* Ni3Si/Ga2AsP(001) Schottky contact: ML-r2SCAN interface energy 1.2 J/m²
* GdSi2/β-Ga2O3(100) Schottky contact: ML-r2SCAN interface energy -2.8 J/m²
* LaRu2/ZnS(001) Schottky contact: ML-r2SCAN interface energy -1.9 J/m²
* AuGa2/Si(111) Schottky contact: ML-r2SCAN interface energy 0.6 J/m²
* MoIr3 on ZnTe(110): ML-r2SCAN interface energy 1.6 J/m²
* Nb3Ga/Si(111) Schottky contact, with interfacial F: ML-r2SCAN interface energy -0.9 J/m²
* ScGe on AlGaSb2(001): ML-r2SCAN interface energy 0.3 J/m²
* TiB on InGaAs2(110): ML-r2SCAN interface energy 1.2 J/m²
* PdAs2/c-BN(001) Schottky contact: ML-r2SCAN interface energy 5.0 J/m²
* BaGe on 6H-SiC(000-1): ML-r2SCAN interface energy 1.8 J/m²
* Au2Bi/AlN(10-10) Schottky contact: ML-r2SCAN interface energy 1.7 J/m²
* TiGa3/SiGe(001) Schottky contact: ML-r2SCAN interface energy 1.1 J/m²